Surrogate-model predictions

P6322 Ni3N(0001) on R-3m RbTmO2(10-14) by ML-r2SCAN+rVV10 (remark: this method failed a lab check: work of separation) => work of separation (WoS) 1.29 J m-2
cubic LaRh$_{2}$(110)/cubic Al(100) interface by ML-r2SCAN+rVV10 => work of separation (WoS) 3.55 J m-2
TiSi$_{2}$(010) (Cmcm)/orthorhombic TiGe$_{2}$(111) interface by ML-r2SCAN+rVV10 => work of separation (WoS) 2.64 J m-2
tetragonal MnIr(112)/cubic RbCaF$_{3}$(110) interface by ML-r2SCAN+rVV10 (remark: this method failed a lab check: work of separation) => work of separation (WoS) 0.93 J m-2
cubic YPd$_{3}$(100)/cubic Co$_{2}$FeAl(100) interface by ML-r2SCAN+rVV10 => work of separation (WoS) 4.58 J m-2
hexagonal Tc(10-10)/orthorhombic CrB$_{4}$(101) interface by ML-r2SCAN+rVV10 => work of separation (WoS) 4.27 J m-2
cubic NbIr$_{3}$(110)/orthorhombic YSi(111) interface by ML-r2SCAN+rVV10 => work of separation (WoS) 4.24 J m-2
Pm-3m TmIn3(110) on Im-3m Mo(110) by ML-r2SCAN+rVV10 => work of separation (WoS) 3.11 J m-2